{"compound": "c-BN(001)/Hf3Ge2 interface", "method": "ML-r2SCAN with HSE06 band edges", "remark": "this method failed a lab check", "electron injection barrier [eV]": 3.07}
{"compound": "c-BN(001)/CuTe interface", "method": "ML-r2SCAN with HSE06 band edges", "remark": "this method failed a lab check", "electron injection barrier [eV]": 3.40}
{"compound": "ZnS(001)/Co2B interface", "method": "ML-r2SCAN with HSE06 band edges", "remark": "this method failed a lab check", "electron injection barrier [eV]": 1.34}
{"compound": "LaSn3 on CdS(0001)", "method": "ML-r2SCAN with HSE06 band edges", "remark": "this method failed a lab check", "electron injection barrier [eV]": -0.20}
{"compound": "GaAs(001)/TiPt8 interface", "method": "ML-r2SCAN with HSE06 band edges", "remark": "this method failed a lab check", "electron injection barrier [eV]": 0.67}
{"compound": "GaN(000-1)/ZrTe3 interface", "method": "ML-r2SCAN with HSE06 band edges", "remark": "this method failed a lab check", "electron injection barrier [eV]": 1.28}
{"compound": "GaN(0001)/ScPd interface", "method": "ML-r2SCAN with HSE06 band edges", "remark": "this method failed a lab check", "electron injection barrier [eV]": 0.91}
{"compound": "In2AsP(110)/MoPt2Si3 interface", "method": "ML-r2SCAN with HSE06 band edges", "remark": "this method failed a lab check", "electron injection barrier [eV]": -0.06}
{"compound": "ScAs on GaN(000-1)", "method": "ML-r2SCAN with HSE06 band edges", "remark": "this method failed a lab check", "electron injection barrier [eV]": 0.48}
{"compound": "AlGaN2(0001)/RuGa interface", "method": "ML-r2SCAN with HSE06 band edges", "remark": "this method failed a lab check", "electron injection barrier [eV]": 1.77}
{"compound": "BP(001)/Zr6FeAl2 interface", "method": "ML-r2SCAN with HSE06 band edges", "remark": "this method failed a lab check", "electron injection barrier [eV]": 0.88}
{"compound": "Ni3Si on In2AsP(110)", "method": "ML-r2SCAN with HSE06 band edges", "remark": "this method failed a lab check", "electron injection barrier [eV]": -0.11}